Properties predicted by machine learning for materials that may not exist (not calculations).

When P43212 SiO2(100) on Cmcm Zr3AlN(010) is calculated with ML-r2SCAN+rVV10 (remark: this method failed a lab check), the work of interfacial separation is 3.71 J/m².
When cesium chromium selenide (Cs₄CrSe₄) in P4₂/nmc is calculated with ML-r2SCAN+D4, the formation energy is -1.21 eV/atom.
When the neutral uranium vacancy in U-Cu-Ga compound UCu₂Ga in P6₃/mmc (in the uranium-rich limit) is calculated with ML-r2SCAN meta-GGA, the defect formation enthalpy ΔHf is 2.27 eV.
When magnesium substituting for erbium in tetragonal ErPO₄ (at the chemical potential limit most favorable to the defect) is calculated with ML-r2SCAN with HSE06 band edges (remark: further charges may be stable), the formation energy ΔEf with the Fermi level at the center of the bandgap is -0.74 eV.
When amorphous Ta1O2.14N0.24 on Si is calculated with ML-r2SCAN with hybrid band edges (remark: a learned potential made the glass; this method failed a lab check), the conduction band offset (CBO, Ta₁O₂.₁₄N₀.₂₄ minus Si) is 0.48 eV.
When amorphous Ge₀.₁₇Si₀.₀₇Te₀.₄₃S₀.₃₃ is calculated with ML-r2SCAN+rVV10 (remark: a learned potential made the glass), the density ρ is 4.14 g/cm3.
We ran ML-r2SCAN meta-GGA on the (100) Ga₂Ti₃O₇S₂ surface in Cmc2₁ and found that its IP is 6.85 eV.
When Fm-3m MgSe(100) on R-3m Bi2Se3(0001) is calculated with ML-r2SCAN+rVV10 with HSE06 band edges, the band offset VBM(MgSe) − VBM(Bi₂Se₃) is 0.40 eV.
When Ta4Mn2SnGe2 in C2/m is calculated with ML-DFT (PBEsol), the electrical resistivity at 300 K is 115 μΩ-cm.
When the (101̄) facet of lithium terbium yttrium sulfide (Li₂TbYS₄) in P2/m is calculated with ML-r2SCAN+rVV10, the specific surface energy is 0.63 J/m².
When the palladium vacancy in potassium palladium selenide (K₂PdSe₂) in Immm is calculated with ML-HSE06 hybrid DFT (remark: further charges may be stable), the E(0/-) - E_VBM is 0.83 eV.
We ran ML-r2SCAN meta-GGA on Ca3Ce3P2N4 in P42/mcm and found that its K0 is 94 GPa.